Estimated by a model fitted to DFT

formula & symmetry & system & functional & result \\
\hline
GaAs & - & complex of B on the Ga site and Ti on the Ga site & ML-predicted HSE06 hybrid DFT & binding energy (B$_{\mathrm{Ga}}$ (q = 0) + Ti$_{\mathrm{Ga}}$ (q = 0) ⇌ (B$_{\mathrm{Ga}}$–Ti$_{\mathrm{Ga}}$) (q = 0), energy cost of separating the pair) 0.04 eV \\
cubic Y2O3 & Ia-3 & Sn on Y's site next to interstitial O & surrogate HSE06 hybrid DFT & binding energy (Sn$_{\mathrm{Y}}$ (q = -1) + O$_{\mathrm{i}}$ (q = -2) ⇌ (Sn$_{\mathrm{Y}}$–O$_{\mathrm{i}}$) (q = -3), energy cost of separating the pair) -0.3 eV \\
monoclinic ZrO$_2$ & P2$_1$/c, monoclinic & complex of Ta on the Zr site and Li at an interstitial site & ML-predicted HSE06 hybrid DFT & binding energy (Ta$_{\mathrm{Zr}}$ (q = 0) + Li$_{\mathrm{i}}$ (q = -1) ⇌ (Ta$_{\mathrm{Zr}}$–Li$_{\mathrm{i}}$) (q = -1), energy cost of separating the pair) 0.29 eV \\
wurtzite GaN & P63mc & O on N's site next to interstitial Li & ML-predicted HSE06 hybrid DFT & binding energy (neutral defects, energy cost of separating the pair) -0.33 eV \\
wurtzite AlN & P63mc & As on N's site next to Ca on Al's site & estimated HSE06 hybrid DFT & binding energy (As$_{\mathrm{N}}$ (q = +2) + Ca$_{\mathrm{Al}}$ (q = 0) ⇌ (As$_{\mathrm{N}}$–Ca$_{\mathrm{Al}}$) (q = +2), energy cost of separating the pair) 1.99 eV \\
wurtzite ZnO & P63mc & Ag on Zn's site next to C on Zn's site & surrogate HSE06 hybrid DFT & binding energy (Ag$_{\mathrm{Zn}}$ (q = 0) + C$_{\mathrm{Zn}}$ (q = +2) ⇌ (Ag$_{\mathrm{Zn}}$–C$_{\mathrm{Zn}}$) (q = +2), energy cost of separating the pair) 0.81 eV \\
Si & - & complex of substitutional In and N at an interstitial site & ML-HSE06 hybrid DFT & binding energy (In$_{\mathrm{Si}}$ (q = -1) + N$_{\mathrm{i}}$ (q = 0) ⇌ (In$_{\mathrm{Si}}$–N$_{\mathrm{i}}$) (q = -1), energy cost of separating the pair) 0.47 eV \\
4H-SiC & - & complex of Sn on the Si site and N at an interstitial site & ML-estimated HSE06 hybrid DFT & binding energy (Sn$_{\mathrm{Si}}$ (q = 0) + N$_{\mathrm{i}}$ (q = +1) ⇌ (Sn$_{\mathrm{Si}}$–N$_{\mathrm{i}}$) (q = +1), energy cost of separating the pair) -0.09 eV \\